Estimates, from a fitted model

For each compound: ML-estimated bandgap [eV]; ML-estimated atomic volume [Å³]
HgTeS3 | 1.9, 25
SiAg2HgSe4 | 1.5, 25
In0.99Si0.01Se | 1.3, 29
ZnN2O6 | 4.5, 12.0
Sr2SmWO6 | 1.5, 14.3
Ni0.5Zn0.5Te | 0.44, 23
Zr0.9Hf0.1O2 | 5.2, 11.4
Ba2ScInTe5 | 1.2, 35